Formula  Functional  Hole barrier from the film into the substrate [eV]
Pnnm FeSe2(010) on I-4 Ag2ZnSnS4(001)  ML-r2SCAN+rVV10 with HSE06 band edges  0.5
KCuO2(110) [Cmcm] on a CaH2(001) [Pnma] substrate  ML-r2SCAN+rVV10 with HSE06 band edges  -1.3
LiC(112) [Immm] on an InSe(0001) [R3m] substrate  ML-r2SCAN+rVV10 with HSE06 band edges  -1.1
ZrO2(210) [Pca2_1] on a CuPN2(100) [I-42d] substrate  ML-r2SCAN+rVV10 with HSE06 band edges  -2.3
P21/c Ag2SiS3(10-1) on P-3m1 SrMg2Sb2(10-11), fit 2  ML-r2SCAN+rVV10 with HSE06 band edges  -1.5
P-4m2 InGaP2(001) [zincblende (100)] on F-43m InP(110)  ML-r2SCAN+rVV10 with HSE06 band edges  0.1
AlPO4(0001) [P3_121] on a BaS(100) [Fm-3m] substrate  ML-r2SCAN+rVV10 with HSE06 band edges  -2.8
LaCrO3(001) [Pnma] on a V2MoO8(010) [Cmm2] substrate  ML-r2SCAN+rVV10 with HSE06 band edges  0.2
GaSe(0001) [P-6m2] on a Ge(110) [Fd-3m] substrate  ML-r2SCAN+rVV10 with HSE06 band edges  -0.9
RuSi(110) [P2_13] on an InP(100) [F-43m] substrate  ML-r2SCAN+rVV10 with HSE06 band edges  0.7
MoS2(0001) [R3m] on an InP(100) [F-43m] substrate  ML-r2SCAN+rVV10 with HSE06 band edges  -0.5
Ba2ZnAs2(110) [Ibam] on a Si(100) [Fd-3m] substrate  ML-r2SCAN+rVV10 with HSE06 band edges  0.1